Neural-network predictions for possibly hypothetical materials (not simulated directly)

With ML-DFT (r2SCAN), we obtain for the point defect v(Al)⁰ in LaPtAl₄ (Cmcm, #63) (in the aluminum-rich limit) an E_f of 1.44 eV.
Calculations on KGaSe2 (I-4m2) with ML-hybrid DFT (HSE06) yield a predicted band gap of 2.07 eV.
With ML-DFT (r2SCAN), we obtain for Ni₂P deposited on GaAs (110) an interface energy per unit area of 0.96 J/m².
Calculations on the β-(AlₓGa₁₋ₓ)₂O₃ (x = 0.375)/β-Al₀.₂₅In₀.₂₅Ga₁.₅O₃ interface, pseudomorphic on β-Al₀.₅In₀.₅GaO₃(010) with an ML model of a dielectric-dependent hybrid+SOC (remark: this method failed a lab check) yield a conduction band lineup (second layer measured from the first layer) of -0.67 eV.
With ML-hybrid DFT (HSE06), we obtain for N on O's site in BaZrO3 (I4/mcm) (remark: further charges may be stable) a trap level Et − Ev (+1/0) of 1.62 eV.
With ML-DFT (r2SCAN), we obtain for Rb₂Sr(TeO₃)₂ (R-3m, #166) a predicted band gap of 4.12 eV.
Calculations on Ho₂CdTe₄(100) (Fd-3m, #227) with ML-RPBE yield a S adsorption energy (RPBE) of -0.08 eV.
With ML-HSE06 with spin-orbit coupling where it matters, over all directions, we obtain for Ba₃Pt₂O₇ (P-1, #2) an electron band mass of 3.0 m₀.
With an ML model of a learned potential, we obtain for amorphous Al47Sb40Ta13 oxide a dens. of 4.42 g/cm³.
Calculations on amorphous Te17Ga11S72 with ML-r²SCAN+D3 (remark: a learned potential made the glass) yield a ΔEf of -0.11 eV atom⁻¹.
With ML-DFT (r2SCAN), we obtain for CaRhPdGa₂(011) (Imm2, #44) an E_surf of 1.19 J/m².
With ML-DFT (r2SCAN), we obtain for Y₃Ir₄Hg(10-10) (R-3m, #166) a work function φ of 3.53 eV.
With ML-r²SCAN+rVV10, we obtain for an isolated P solute atom in Sb (R-3m, #166) a heat of solution ΔH_sol from the pure element of 0.44 eV.
With ML-DFT (r2SCAN), we obtain for Sr₂ZrNbO₆(101) (P4/mmm, #123) an E_surf of 1.28 J/m².
With ML-DFT (r2SCAN), we obtain for Th₁₀Ge₂Se₇S(110) (I4/m, #87) a work function φ of 2.67 eV.
Calculations on Fe3WO8 (P2) with ML-r²SCAN+U (remark: without LO-TO splitting) yield a top zone-centre optical mode of 811 cm⁻¹.
With ML-DFT (r2SCAN), we obtain for La₃Cu₂Ga₃ (P-62m, #189) a plasma frequency of 3.38 eV.
With ML-r²SCAN with HSE06 band edges, we obtain for the point defect v(O) in Pb₂FePuO₈ (Cmmm, #65) (remark: further charges may be stable) a trap level Et − Ev (0/-1) of 1.67 eV.
With an ML model of an optimally tuned hybrid with spin-orbit coupling, we obtain for K₂Na₂GaCl₇ (R-3m, #166) a predicted band gap of 6.90 eV.
With ML-r²SCAN+rVV10, we obtain for Pb₂PoTe (Fd-3m, #227) a mh of 0.150 m₀.
With ML-DFT-PBEsol, we obtain for Y₄Th₆Sb₂N₅ (C2/m, #12) a K0 of 107 GPa.
With ML-DFT (r2SCAN), we obtain for amorphous AlNbOx (Al:Nb = 51:49) (remark: a learned potential made the glass) a static dielectric constant of 14.5.
With ML-r²SCAN+rVV10, we obtain for MnPS₃ (P2₁/c, #14) a κL (avg., isotopically pure, 300 K, r2SCAN-BTE) of 2.96 W/mK.
Calculations on amorphous SiO2/HfO2 with an oxide layer of 75% V and 25% Ce with ML-DFT (r2SCAN) (remark: a learned potential made the glass; this method failed a lab check; the HfO2 is largely crystalline) yield a ΔVth of -0.356 V.
With ML-DFT (r2SCAN), we obtain for Y₂LuSi₂ (Pbam, #55) a predicted band gap of 0.00 eV.
With ML-r²SCAN on a learned potential's paths, we obtain for interstitial Zn diffusion in SrCu₉Zn₂ (I4₁/amd, #141) (path: the easiest) a diffusion barrier of 0.33 eV.
With ML-DFT (r2SCAN), we obtain for amorphous GeSrYTiOx (Ge:Sr:Y:Ti = 61:24:8:7) (remark: a learned potential made the glass) a ΔEf of -2.56 eV atom⁻¹.
Calculations on ordered RhIn₀.₈Ga₀.₂ (C2/m, #12) with ML-r²SCAN+rVV10 yield a shear modulus of 69 GPa.
With ML-DFT (r2SCAN), we obtain for Ni₄Al₃Ge (R-3m, #166) a predicted band gap of 0.00 eV.
Calculations on AgTiP₂S₆(001) (C2, #5) with ML-DFT (r2SCAN) yield an E_surf of 0.11 J/m².
Calculations on TiN (001) on a SrO (110) (rock salt structure) substrate with ML-r²SCAN+rVV10 (remark: this method failed a lab check) yield an ideal work of separation of 1.22 J/m².
With ML-r²SCAN+rVV10, we obtain for K₄Tl₄Si₃SnTe₁₂ (P-1, #2) a mh of 1.23 m₀.